Estimated by a model fitted to DFT

ML-predicted HSE06 predicts that the first-neighbour pair formed by interstitial Li and a single Zn atom replacing Si in beta-Si3N4 (P63/m) has an energy released by the reaction Zn_Si(-2) + Li_i(+1) → Zn_Si–Li_i(-1) of 1.75 eV.
estimated HSE06 predicts that a nearest-neighbor pair of a Be atom at an interstitial site and substitutional I on the Se sublattice in zinc-blende ZnSe has a neutral complex dissociation energy of 0.22 eV.
ML-predicted HSE06 gives the nearest-neighbour configuration of the Ba_Si substitutional defect and the H interstitial in quartz (SiO2) (P3221) a binding energy (positive if they attract) (Ba_Si(-2) + H_i(-1) → Ba_Si–H_i(-3)) of -0.89 eV.
ML-estimated HSE06 predicts that a complex of Pd replacing a Si atom and a Cl_i interstitial in diamond cubic Si (Fd-3m) has a stabilization energy of the pair in Pd_Si(-1) + Cl_i(+1) → Pd_Si–Cl_i(0) of 1.25 eV.